Values estimated by a neural network for known or invented materials (not first-principles results).

formula & symmetry & functional & plasma frequency [eV] \\
\hline
BaSr$_3$Zn$_4$ & P4/mmm & ML-DFT (r2SCAN) & 4.26 \\
YbUPo$_4$ & Imm2 & ML-DFT (r2SCAN) & 2.16 \\